Within ML-r²SCAN, a dilute Sn solute in Nb [Fm-3m] is found to have an impurity solution energy relative to its pure element of -0.85 eV. the InSe(0001) (P6₃/mmc)/trigonal CaMg₂Sb₂(0001) heterojunction was studied in ML-r²SCAN+rVV10 with HSE06 band edges, where its hole barrier from InSe into CaMg₂Sb₂ equals -1.64 eV. Within ML-r²SCAN+rVV10, a (001) slab of strontium hafnium oxide [No. 62] is found to have an ionization potential of 5.92 eV. arsenious oxide [No. 14] was studied in ML-r²SCAN and r²SCAN+rVV10, where its static dielectric constant κ equals 7.2. Within ML-HSE06, NaLiHgO₂ [No. 129] is found to have an optical dielectric constant of 3.50. the VNi₂Ga/Ge(001) metal-semiconductor junction was studied in ML-r²SCAN, where its areal energy density of the interface equals 0.63 J/m2. the Al₂O₃/Y interface was studied in ML-r²SCAN (remark: a learned potential made the glass), where its ideal work of separation with unrelaxed surfaces equals 4.11 J/m2. Within ML-r²SCAN, CuAuGaAlTe₄ [No. 36] is found to have a hole effective mass of 0.48 m_e. Within an ML model of a learned potential, amorphous silicon aluminum strontium oxide (Al/(Si+Al+Sr) = 0.34, Sr/(Si+Al+Sr) = 0.14) is found to have a mass density (ρ) of 2.73 g/cm³. Ta3Hf on amorphous ZrO2 was studied in ML-r²SCAN (remark: a learned potential made the glass), where its ideal work of separation with unrelaxed surfaces equals 3.95 J/m2. Within ML-r²SCAN+rVV10, quasi-harmonic to first order, HgCoSe₂ [No. 122] is found to have a mean linear thermal expansion coefficient at 300 K from r2SCAN of 5.0 ×10⁻⁶ K⁻¹. SrYAgSe₂S [No. 63] was studied in ML-r²SCAN+rVV10, where its static dielectric constant κ equals 15.8. Ta₇Sb₂Se [No. 25] was studied in ML-PBEsol, where its formation energy from the elements equals -0.18 eV/atom. a-La-Al-O (cation ratio La:Al = 69:31) was studied in ML-r²SCAN with HSE06's shift (remark: a learned potential made the glass; this method failed a lab check), where its estimated Tauc optical gap equals 5.29 eV. Within ML-r²SCAN with HSE06 band edges, the LaRh₂/Ge(111) metal-semiconductor junction (remark: this method failed a lab check) is found to have an n-type barrier height of 0.52 eV. ordered Ga₀.₃₇₅Al₀.₆₂₅Sb [No. 81] was studied in ML-r²SCAN+rVV10, where its electron band mass equals 0.228 m_e.